Calculated results with some random noise added

formula & symmetry & system & functional & remark & result \\
\hline
cuprite (Cu2O) & - & pair made of O-site Cl and Cu-site Mg & approximate HSE06 & Cl_O–Mg_Cu(0) can rearrange into a lower defect; Cl_O–Mg_Cu can rearrange into a lower defect & (0/1−) acceptor level below the conduction band 0.64 eV \\
cubic Y2O3 & Ia-3 & pair made of Y-site Hf and O-site N & approximate HSE06 & - & donor ionization energy (1+/0) 3.51 eV \\
monoclinic HfO2 & P21/c & Ca on Hf's site next to In on Hf's site & approximate HSE06 & the host may rearrange around Ca_Hf–In_Hf(-1) & (1−/3−) transition level below the conduction band 3.78 eV \\
c-Si & - & pair made of Au on a lattice site and Fe at an interstitial site & approximate HSE06 & at or just beyond a band edge in HSE06 & (2+/1+) double donor level below the conduction band 1.26 eV \\
ordered Hf0.5Zr0.5O2 & Pc & pair made of O-site C and Hf-site Si, ordered mixed crystal & approximate HSE06 & - & (4+/2+) transition level below the conduction band 2.72 eV \\
rutile GeO2 & P42/mnm & N on O's site next to N on O's site & approximate HSE06 & - & (2+/0) transition level below the conduction band 2.23 eV \\
zinc-blende AlAs & F-43m & aluminum–arsenic divacancy & approximate HSE06 & - & (0/2−) transition level below the conduction band 0.58 eV \\
cubic BAs & F-43m & C on As's site next to a vacancy of B & approximate HSE06 & - & (0/1−) acceptor level below the conduction band 1.19 eV \\